Surrogate-model predictions for real and hypothetical materials (not calculations).

With ML-r2SCAN+rVV10, we obtain for melt-quenched amorphous Fe₀.₂₃B₀.₁₈C₀.₅₉ (2.727 g/cc) (remark: a learned potential made the glass) a formation energy E_f of 0.46 eV per atom.
Calculations on melt-quenched amorphous Mg₀.₇₆Si₀.₂₄O₁.₂₄ with ML-r2SCAN+rVV10 (remark: a learned potential made the glass) yield a formation energy E_f of -2.97 eV per atom.
With ML-r2SCAN, we obtain for amorphous Co77Nb18Al5 (remark: a learned potential made the glass) a formation energy E_f of 0.05 eV per atom.
Calculations on amorphous C41Si21N20H18 at 2.856 g/cm³ with ML-r2SCAN+rVV10 (remark: a learned potential made the glass) yield a formation energy E_f of -0.12 eV per atom.
With ML-r2SCAN, we obtain for melt-quenched amorphous Co₀.₃₂Fe₀.₂₃B₀.₃P₀.₁₅ (remark: a learned potential made the glass) a formation energy E_f of -0.09 eV per atom.
Calculations on amorphous Ge54As11Se35 with ML-r2SCAN+rVV10 (remark: a learned potential made the glass) yield a formation energy E_f of -0.02 eV per atom.
With ML-r2SCAN+rVV10, we obtain for melt-quenched amorphous Ga₀.₅₂In₀.₂₉Y₀.₁₂Mg₀.₀₇O₁.₄₆₅ (remark: a learned potential made the glass) a formation energy E_f of -2.21 eV per atom.
With ML-r2SCAN, we obtain for amorphous Fe68B25Ti7 (remark: a learned potential made the glass) a formation energy E_f of -0.04 eV per atom.
Calculations on melt-quenched amorphous Sr₀.₀₅Sb₀.₂₃Se₀.₇₂ with ML-r2SCAN+rVV10 (remark: a learned potential made the glass) yield a formation energy E_f of -0.18 eV per atom.
Calculations on amorphous Zn55Sb29Ge16 oxide with ML-r2SCAN+rVV10 (remark: a learned potential made the glass) yield a formation energy E_f of -1.63 eV per atom.
Calculations on melt-quenched amorphous Ga₀.₄₅Sn₀.₃₂Si₀.₁₃Al₀.₁O₁.₇₂₅ with ML-r2SCAN+rVV10 (remark: a learned potential made the glass) yield a formation energy E_f of -2.13 eV per atom.
With ML-r2SCAN, we obtain for a-Nb₀.₇₇B₀.₂₃ (remark: a learned potential made the glass) a formation energy E_f of -0.09 eV per atom.
Calculations on melt-quenched amorphous Ta₀.₇₂Ge₀.₂B₀.₀₈O₂.₃₂ with ML-r2SCAN+rVV10 (remark: a learned potential made the glass) yield a formation energy E_f of -2.75 eV per atom.
With ML-r2SCAN+rVV10, we obtain for melt-quenched amorphous Sn₀.₆₇Bi₀.₃₃O₁.₈₃₅ (remark: a learned potential made the glass) a formation energy E_f of -1.67 eV per atom.
With ML-r2SCAN, we obtain for amorphous Co39Al25W27Zr9 (remark: a learned potential made the glass) a formation energy E_f of 0.02 eV per atom.
With ML-r2SCAN+rVV10, we obtain for melt-quenched amorphous Ge₀.₁₅Sb₀.₂₄Te₀.₆₁ (remark: a learned potential made the glass) a formation energy E_f of 0.03 eV per atom.
With ML-r2SCAN+rVV10, we obtain for melt-quenched amorphous Si-H (5 at.% H, balance Si, 2.519 g/cc) (remark: a learned potential made the glass) a formation energy E_f of 0.27 eV per atom.
With ML-r2SCAN+rVV10, we obtain for a-Zn₀.₆₅Mg₀.₃₅ (2.301 g/cc) (remark: a learned potential made the glass) a formation energy E_f of 0.09 eV per atom.
With ML-r2SCAN+rVV10, we obtain for amorphous Si46Te30Mg24 oxide (remark: a learned potential made the glass) a formation energy E_f of -2.37 eV per atom.
Calculations on amorphous As43Se45Te12 with ML-r2SCAN+rVV10 (remark: a learned potential made the glass) yield a formation energy E_f of 0.01 eV per atom.
Calculations on melt-quenched amorphous Mg₀.₀₈Te₀.₇₄S₀.₁₈ with ML-r2SCAN+rVV10 (remark: a learned potential made the glass) yield a formation energy E_f of -0.04 eV per atom.
With ML-r2SCAN+rVV10, we obtain for amorphous Al50Ca50 oxide (remark: a learned potential made the glass) a formation energy E_f of -3.27 eV per atom.
Calculations on melt-quenched amorphous Li₀.₁₈As₀.₄₉Se₀.₃₃ with ML-r2SCAN+rVV10 (remark: a learned potential made the glass) yield a formation energy E_f of -0.22 eV per atom.
Calculations on melt-quenched amorphous Ga₀.₅₆Ti₀.₁₅Te₀.₂₉ with ML-r2SCAN+rVV10 (remark: a learned potential made the glass) yield a formation energy E_f of -0.15 eV per atom.
With ML-r2SCAN, we obtain for amorphous Fe86B9C5 (remark: a learned potential made the glass) a formation energy E_f of 0.12 eV per atom.
With ML-r2SCAN+rVV10, we obtain for melt-quenched amorphous Al₀.₈₁La₀.₁₅Zr₀.₀₄O₁.₅₂ (remark: a learned potential made the glass) a formation energy E_f of -3.34 eV per atom.
Calculations on melt-quenched amorphous B-N-H (31 at.% N and 28 at.% H, balance B, 1.986 g/cc) with ML-r2SCAN+rVV10 (remark: a learned potential made the glass) yield a formation energy E_f of -0.61 eV per atom.
With ML-r2SCAN+rVV10, we obtain for amorphous Mo48Si33Na15Zn4 oxide (remark: a learned potential made the glass) a formation energy E_f of -2.50 eV per atom.
Calculations on amorphous As oxynitride with 63% N with ML-r2SCAN+rVV10 (remark: a learned potential made the glass) yield a formation energy E_f of -0.53 eV per atom.
Calculations on amorphous Si52Co30B18 oxide with ML-r2SCAN+rVV10 (remark: a learned potential made the glass) yield a formation energy E_f of -2.61 eV per atom.
With ML-r2SCAN+rVV10, we obtain for melt-quenched amorphous Sn₀.₅₈Al₀.₄₂O₁.₇₉ (remark: a learned potential made the glass) a formation energy E_f of -2.28 eV per atom.
Calculations on amorphous Si61Al22P17 oxide with ML-r2SCAN+rVV10 (remark: a learned potential made the glass) yield a formation energy E_f of -2.89 eV per atom.